Machine-learning estimates, not calculations

monoclinic zirconia in P21/c, No. 14, Si diffusing interstitially, +2 charge state; ML-estimated r²SCAN; migration barrier 2.56 eV
wurtzite gallium nitride in P63mc, No. 186, Ni–vacancy pair moving on the Ga sublattice, -3 charge state; ML-predicted HSE06; migration barrier 2.06 eV
zinc-blende ZnSe in F-43m, No. 216, Sn diffusing interstitially, neutral; surrogate r²SCAN; migration barrier 0.67 eV
rutile germanium dioxide in P42/mnm, No. 136, Be–vacancy pair moving on the Ge sublattice, -6 charge state; surrogate r²SCAN; migration barrier 2.28 eV
polar orthorhombic hafnium oxide in Pca21, No. 29, Mn diffusing interstitially, +2 charge state; estimated r²SCAN; migration barrier 2.71 eV
garnet YAG in Ia-3d, No. 230, C diffusing interstitially, +4 charge state; surrogate r²SCAN; migration barrier 1.45 eV
SnO2 in P42/mnm, Si migration by the interstitial mechanism, rutile, charge 0; estimated r²SCAN; migration barrier 0.93 eV
rock-salt zirconium nitride in Fm-3m, No. 225, Sb–vacancy pair moving on the Zr sublattice; ML-r²SCAN; migration barrier 3.44 eV
wurtzite beryllium oxide in P63mc, No. 186, Mo diffusing interstitially, neutral; ML-r²SCAN; migration barrier 1.84 eV
rhombohedral lanthanum aluminate in R-3c, No. 167, Cr diffusing interstitially, +2 charge state; ML-r²SCAN; migration barrier 1.97 eV
zinc-blende boron arsenide in F-43m, No. 216, Si diffusing interstitially, neutral; ML-r²SCAN; migration barrier 1.22 eV
3C-silicon carbide in F-43m, No. 216, Ti diffusing interstitially, neutral; estimated r²SCAN; migration barrier 2.31 eV